Estimated by a model fitted to DFT

{"formula": "cubic LaPt2(111)/trigonal PbSb2O6(11-20) interface", "xc": "surrogate r²SCAN+rVV10", "remark": "this method failed a lab check: work of separation", "interface separation energy [J/m^2]": 3.6}
{"formula": "hexagonal NbSe2(0001)/rhombohedral Ba3Nb2O8(0001) interface", "xc": "surrogate r²SCAN+rVV10", "remark": "this method failed a lab check: work of separation", "interface separation energy [J/m^2]": 0.4}
{"formula": "WO3(−101) covered by Cu(001)", "xc": "surrogate r²SCAN+rVV10", "remark": "this method failed a lab check: a work of adhesion's change between two substrates", "work of interfacial separation per unit area [J/m^2]": 0.9}
{"formula": "tetragonal AcOBr(001)/tetragonal YPO4(110) interface", "xc": "surrogate r²SCAN+rVV10", "interface separation energy [J/m^2]": 0.3}
{"formula": "P4/mbm Ta3B2(100) on R-3m CaGa2As2(11-20)", "xc": "surrogate r²SCAN+rVV10", "remark": "this method failed a lab check: work of separation", "interface separation energy [J/m^2]": 2.7}
{"formula": "cubic Ir(110)/tetragonal Ca4As2O(101) interface", "xc": "surrogate r²SCAN+rVV10", "remark": "this method failed a lab check: work of separation", "interface separation energy [J/m^2]": 2.4}
{"formula": "tetragonal TiGa3(112)/cubic Nb3Te(110) interface", "xc": "surrogate r²SCAN+rVV10", "interface separation energy [J/m^2]": 4.3}
{"formula": "tetragonal ZrS(001)/cubic ThN(100) interface", "xc": "surrogate r²SCAN+rVV10", "interface separation energy [J/m^2]": 1.7}
{"formula": "P63/mmc Ti2GaN(0001) on I-42m Ag2BaGeS4(100)", "xc": "surrogate r²SCAN+rVV10", "remark": "this method failed a lab check: work of separation", "interface separation energy [J/m^2]": 2.9}
{"formula": "I-42d CuGaS2(101) on Pm-3m TlBr(110)", "xc": "surrogate r²SCAN+rVV10", "interface separation energy [J/m^2]": 0.5}
{"formula": "Pd2Si(11−21) covered by Ce(111)", "xc": "surrogate r²SCAN+rVV10", "remark": "this method has passed no lab check, and failed one on pairs that react", "work of interfacial separation per unit area [J/m^2]": 2.9}
{"formula": "trigonal HfTe2(0001)/cubic CoSi(111) interface", "xc": "surrogate r²SCAN+rVV10", "interface separation energy [J/m^2]": 1.2}
{"formula": "Pnma Pd3B(010) on Fm-3m CeO2(110)", "xc": "surrogate r²SCAN+rVV10", "remark": "this method failed a lab check: work of separation", "interface separation energy [J/m^2]": 1.4}
{"formula": "rhombohedral NiS(10-11)/hexagonal Hf(10-11) interface", "xc": "surrogate r²SCAN+rVV10", "interface separation energy [J/m^2]": 3.9}
{"formula": "hexagonal Mg(10-11)/tetragonal TiAl3(101) interface", "xc": "surrogate r²SCAN+rVV10", "interface separation energy [J/m^2]": 2.1}
{"formula": "N-terminated Ta2N(−12−11) covered by Al3Sc(111)", "xc": "surrogate r²SCAN+rVV10", "remark": "this method has passed no lab check, and failed one on pairs that react", "work of interfacial separation per unit area [J/m^2]": 3}
{"formula": "hexagonal MnTe(10-10)/cubic FeSi(110) interface", "xc": "surrogate r²SCAN+rVV10", "interface separation energy [J/m^2]": 1.3}
{"formula": "hexagonal PdTe(10-10)/cubic K2SnCl6(100) interface", "xc": "surrogate r²SCAN+rVV10", "remark": "this method failed a lab check: work of separation", "interface separation energy [J/m^2]": 0.2}
{"formula": "Al-terminated Ti2AlN(0001) covered by Ru(0001)", "xc": "surrogate r²SCAN+rVV10", "remark": "this method has passed no lab check, and failed one on pairs that react", "work of interfacial separation per unit area [J/m^2]": 4.4}
{"formula": "hexagonal AuSn(0001)/cubic HgF2(111) interface", "xc": "surrogate r²SCAN+rVV10", "remark": "this method failed a lab check: work of separation", "interface separation energy [J/m^2]": 1.4}
{"formula": "hexagonal Ru(10-11)/trigonal CaSb2O6(11-20) interface", "xc": "surrogate r²SCAN+rVV10", "remark": "this method failed a lab check: work of separation", "interface separation energy [J/m^2]": 2.8}
{"formula": "cubic ZrN(100)/hexagonal Be(10-10) interface", "xc": "surrogate r²SCAN+rVV10", "interface separation energy [J/m^2]": 2.1}
{"formula": "hexagonal Ru(0001)/orthorhombic TaB(010) interface", "xc": "surrogate r²SCAN+rVV10", "interface separation energy [J/m^2]": 6}
{"formula": "orthorhombic Zr2Se(100)/cubic LaZn(110) interface", "xc": "surrogate r²SCAN+rVV10", "interface separation energy [J/m^2]": 1.6}